{"formula": "rhombohedral La₂Te₃", "sg": "R3̄", "xc": "ML-r²SCAN + SOC", "conduction-band spin splitting Δc [meV]": 0.0}
{"formula": "Cs4GeSnS6", "sg": "Cm", "xc": "ML-r²SCAN + SOC", "conduction-band spin splitting Δc [meV]": 0.0}
{"formula": "rhombohedral CsLaIn₂Br₆", "sg": "R3", "xc": "ML-r²SCAN + SOC", "conduction-band spin splitting Δc [meV]": 35.8}
{"formula": "trigonal MgZn₄Se₅", "sg": "P3m1", "xc": "ML-r²SCAN + SOC", "conduction-band spin splitting Δc [meV]": 0.0}
{"formula": "monoclinic C₁₃H₉In₂ClN₄", "sg": "P2₁/m", "xc": "ML-r²SCAN + SOC", "conduction-band spin splitting Δc [meV]": 0.0}
{"formula": "trigonal Li₆OSe₂", "sg": "P3̄m1", "xc": "ML-r²SCAN + SOC", "conduction-band spin splitting Δc [meV]": 0.0}
{"formula": "rhombohedral LaH₂I", "sg": "R3̄m", "xc": "ML-r²SCAN + SOC", "conduction-band spin splitting Δc [meV]": 0.0}
{"formula": "monoclinic K₂Ti(NO₃)₆", "sg": "P2₁/c", "xc": "ML-r²SCAN + SOC", "conduction-band spin splitting Δc [meV]": 0.0}